Rough figures, taken from calculations and perturbed at random.

The approximate HSE06 prediction for the segregation energy (from the interior of In0.5Al0.5As) of cadmium incorporated on aluminum, gallium or indium sites at the interface between In₀.₅Al₀.₅As and the In₀.₅Ga₀.₅As(001) substrate (1.44×10¹⁴ atoms/cm²) is -0.18 eV.
What does approximate r2SCAN give for the segregation energy (from the interior of InP) of Zn_Ga or Zn_In at the In₀.₅Ga₀.₅As/InP(001) interface (1.43×10¹⁴ atoms/cm²)? about -0.2 eV.
Here the segregation energy (from the interior of Si0.5Ge0.5) for Bi_Ge or Bi_Si at the Si₀.₅Ge₀.₅/Ge(001) heterointerface (0.78×10¹⁴ atoms/cm²) (remark: the alloy is an ordered stand-in) is given by approximate r2SCAN as about 0.01 eV.
If you need the segregation energy (from the interior of Ge) for Sn_Ge or Sn_Si at the Si₀.₅Ge₀.₅/Ge(001) heterointerface (0.78×10¹⁴ atoms/cm²) (remark: the alloy is an ordered stand-in), approximate r2SCAN gives about 0.12 eV.
Next is antimony occupying Ge or Si lattice sites at the interface of germanium on (111)-oriented silicon (1.95×10¹⁴ atoms/cm²), where approximate r2SCAN puts the segregation energy (from the interior of Ge) at about -0.17 eV.
With the approximate r2SCAN functional, the segregation energy (from the interior of In0.5Ga0.5As) for B_Ga or B_In at the In₀.₅Ga₀.₅As/InP(001) interface (0.72×10¹⁴ atoms/cm²) works out to -0.25 eV.
The approximate HSE06 segregation energy (from the interior of Si0.25Ge0.75) for B in place of Ge or Si at the interface of Ge on Si0.25Ge0.75(001) (1.59×10¹⁴ per cm²) (remark: the alloy is an ordered stand-in) is about -0.11 eV.
Based on approximate HSE06, the segregation energy (from the interior of Si0.25Ge0.75) for O as an interstitial at the interface of Ge on Si0.25Ge0.75(001) (1.59×10¹⁴ per cm²) (remark: the alloy is an ordered stand-in) is estimated at 0.06 eV.
For the segregation energy (from the interior of Ge) for substitutional Ga on Ge or Si sites at the Ge/Si₀.₂₅Ge₀.₇₅(001) interface (0.79×10¹⁴ atoms/cm²) (remark: the alloy is an ordered stand-in), the approximate r2SCAN value is about 0.05 eV.
Here the segregation energy (from the interior of Ge) for substitutional S on Ge or Si sites at the Ge/Si₀.₂₅Ge₀.₇₅(001) interface (0.79×10¹⁴ atoms/cm²) (remark: the alloy is an ordered stand-in) is given by approximate r2SCAN as about -0.1 eV.
Checked the approximate HSE06 segregation energy (from the interior of GaN) for substitutional C on the N site at the In₀.₂₅Ga₀.₇₅N/GaN(0001) interface (2.85×10¹⁴ atoms/cm²) and got -0.2 eV.
Estimated segregation energy (from the interior of In0.5Al0.5P) for the In₀.₅Al₀.₅P/In₀.₅Ga₀.₅P(001) heterojunction with an interfacial F interstitial (1.55×10¹⁴ atoms/cm²) (approximate HSE06): about -0.09 eV.
For the segregation energy (from the interior of Si0.75Ge0.25) of thallium occupying Ge or Si lattice sites at the interface of Si₀.₇₅Ge₀.₂₅ on (110)-oriented silicon (1.19×10¹⁴ atoms/cm²) (remark: the alloy is an ordered stand-in), approximate r2SCAN yields about 0.1 eV.
Estimated segregation energy (from the interior of Si) for the chlorine interstitial defect at the interface formed by Si₀.₇₅Ge₀.₂₅ on the (001) face of silicon (1.69×10¹⁴ atoms/cm²) (remark: the alloy is an ordered stand-in) (approximate HSE06): about 0.00 eV.
For thallium occupying Ge or Si lattice sites at the interface of Si₀.₅Ge₀.₅ on (110)-oriented silicon (1.19×10¹⁴ atoms/cm²) (remark: the alloy is an ordered stand-in), the segregation energy (from the interior of Si) at the approximate r2SCAN level of theory is about -0.2 eV.
Approximate r2SCAN segregation energy (from the interior of GaAs) for the lithium interstitial defect at the interface formed by GaAs on the (110) face of germanium (1.46×10¹⁴ atoms/cm²): -0.04 eV.
According to approximate r2SCAN, the segregation energy (from the interior of Si0.75Ge0.25) for the Si-on-Si₀.₇₅Ge₀.₂₅(001) heterojunction with N incorporated on an interfacial Ge or Si lattice site (0.83×10¹⁴ atoms/cm²) (remark: another sort of site lies lower; the alloy is an ordered stand-in; a nearly equal site gives another shift) equals about 0.0 eV.
System: C in place of As or P at the interface of In0.5Ga0.5As on InP(001) (0.72×10¹⁴ per cm²); functional: approximate r2SCAN; segregation energy (from the interior of In0.5Ga0.5As): about 0.0 eV.
